Estimated by a model fitted to DFT

ML-estimated HSE06 hybrid DFT gives a Si-on-C antisite neighboring a Sn substitutional on C (Si_C–Sn_C) in 4H-SiC (remark: shallow levels aren't counted) a transition level above valence band (+2/+1) of 0.8 eV.
surrogate HSE06 hybrid DFT predicts that a Mn substitutional on Hf neighboring a Sn substitutional on Hf (Mn_Hf–Sn_Hf) in monoclinic HfO₂ (space group P2₁/c, No. 14) has a binding energy (positive if they attract) (Mn_Hf(-2) + Sn_Hf(0) → Mn_Hf–Sn_Hf(-2)) of 0.09 eV.
estimated HSE06 hybrid DFT predicts that an As substitutional on O neighboring an interstitial Fe atom (As_O–Feᵢ) in α-Al₂O₃ (remark: shallow levels aren't counted) has a transition level above valence band (+2/+1) of 2.76 eV.
surrogate HSE06 hybrid DFT gives a Sr substitutional on Zr neighboring a Ta substitutional on Zr (Sr_Zr–Ta_Zr) in baddeleyite (ZrO₂) a binding energy (positive if they attract) (Sr_Zr(-2) + Ta_Zr(+1) → Sr_Zr–Ta_Zr(-1)) of 0.51 eV.
ML-predicted r2SCAN meta-GGA predicts that Tiᵢ diffusion in zircon-type HfSiO₄ (q=0) has a migration barrier of 0.68 eV.